Estimated by a model fitted to DFT

NiSi2(111) [Fm-3m]/Bi2O2Te(101) [I4/mmm] interface by estimated r²SCAN+rVV10 (remark: this method failed a lab check: work of separation) → work of separation per unit area 1.14 J m-2
Cr(110) in contact with CoSi2(110) (fluorite structure) by estimated r²SCAN+rVV10 (remark: this method has passed no lab check, and failed one on pairs that react) → interface separation energy 4.07 J m-2
W(110) [Im-3m]/BaPbO3(121) [Imma] interface by estimated r²SCAN+rVV10 (remark: this method failed a lab check: work of separation) → work of separation per unit area 4.12 J m-2
La(111) in contact with Ta2O5(110) (B-type pentoxide structure) by estimated r²SCAN+rVV10 (remark: this method failed a lab check: a work of adhesion's change between two substrates) → interface separation energy 2.43 J m-2
P-3m1 Ta2C(01-11) on Fm-3m CoSi2(111) by estimated r²SCAN+rVV10 → work of separation per unit area 3.41 J m-2
HfTe2(0001) [P-3m1]/MgCu2(110) [Fd-3m] interface by estimated r²SCAN+rVV10 → work of separation per unit area 1.15 J m-2
HfRu(100) [Pm-3m]/HoTl(110) [Pm-3m] interface by estimated r²SCAN+rVV10 → work of separation per unit area 3.53 J m-2
Nb2GaC(0001) [P63/mmc]/Cs2S(100) [Pnma] interface by estimated r²SCAN+rVV10 (remark: this method failed a lab check: work of separation) → work of separation per unit area 0.66 J m-2
Ag3PS4(100) [Pmn21]/AgI(100) [F-43m] interface by estimated r²SCAN+rVV10 → work of separation per unit area 0.88 J m-2
NiAl(110) in contact with NbN(110) (rock salt structure) by estimated r²SCAN+rVV10 (remark: this method has passed no lab check, and failed one on pairs that react) → interface separation energy 2.82 J m-2
Sb(0001) on SrF2(110) (fluorite structure) by estimated r²SCAN+rVV10 (remark: this method failed a lab check: a work of adhesion's change between two substrates) → interface separation energy 0.22 J m-2
I4/mmm TiGa3(001) on P42/mnm IrO2(100) by estimated r²SCAN+rVV10 → work of separation per unit area 4.6 J m-2
NiSi(011) [Pnma]/TaNi2(001) [I4/mmm] interface by estimated r²SCAN+rVV10 → work of separation per unit area 4.09 J m-2
YGe3(021) [Cmcm]/Ag3Sn(100) [Pmmn] interface by estimated r²SCAN+rVV10 → work of separation per unit area 1.47 J m-2
Im-3m K(100) on P6422 TaSi2(10-11) by estimated r²SCAN+rVV10 → work of separation per unit area 1.12 J m-2
Fm-3m Fe3Si(100) on Cmcm TiSi2(021) by estimated r²SCAN+rVV10 → work of separation per unit area 4.06 J m-2
WC(10-11) [P-6m2]/Ti(0001) [P63/mmc] interface by estimated r²SCAN+rVV10 → work of separation per unit area 5.5 J m-2
Co(100) [Fm-3m]/FeSe2(010) [Pnnm] interface by estimated r²SCAN+rVV10 (remark: this method failed a lab check: work of separation) → work of separation per unit area 2.18 J m-2
Mo2GaC(0001) [P63/mmc]/FePd(001) [P4/mmm] interface by estimated r²SCAN+rVV10 → work of separation per unit area 5.15 J m-2
Cu3PSe4(010) [Pmn21]/ZnCl2(100) [Pna21] interface by estimated r²SCAN+rVV10 → work of separation per unit area 0.62 J m-2
Pm-3m LuMg(100) on P4/nmm ZrSiS(001) by estimated r²SCAN+rVV10 → work of separation per unit area 2.39 J m-2
P6/mmm NbB2(0001) on P-3m1 PtTe2(0001) by estimated r²SCAN+rVV10 → work of separation per unit area 2.3 J m-2
TiO(20-1) [C2/m]/Mo2N(001) [I41/amd] interface by estimated r²SCAN+rVV10 → work of separation per unit area 4 J m-2
CuAu(101) [P4/mmm]/LiNbO3(11-20) [R3c] interface by estimated r²SCAN+rVV10 (remark: this method failed a lab check: work of separation) → work of separation per unit area 1.18 J m-2
Mo3Ge(100) [Pm-3n]/TiN(100) [Fm-3m] interface by estimated r²SCAN+rVV10 → work of separation per unit area 2.33 J m-2
MnIr(101) [P4/mmm]/Ti3AlC2(0001) [P63/mmc] interface by estimated r²SCAN+rVV10 → work of separation per unit area 4.72 J m-2
TiGe2(010) [Fddd]/Mg(0001) [P63/mmc] interface by estimated r²SCAN+rVV10 → work of separation per unit area 1.43 J m-2
Mo(110) [Im-3m]/Ti3SiC2(10-12) [P63/mmc] interface by estimated r²SCAN+rVV10 → work of separation per unit area 4.51 J m-2
SrPd2(100) [Fd-3m]/PbTiO3(100) [Pm-3m] interface by estimated r²SCAN+rVV10 (remark: this method failed a lab check: work of separation) → work of separation per unit area 1.82 J m-2
Cu3Au(100) [Pm-3m]/SrPd5(10-10) [P6/mmm] interface by estimated r²SCAN+rVV10 → work of separation per unit area 3.42 J m-2
SrMg2Sb2(0001) [P-3m1]/KLuS2(0001) [R-3m] interface by estimated r²SCAN+rVV10 → work of separation per unit area 0.24 J m-2
FePd(101) [P4/mmm]/Al2O3(0001) [R-3c] interface by estimated r²SCAN+rVV10 (remark: this method failed a lab check: work of separation) → work of separation per unit area 1.52 J m-2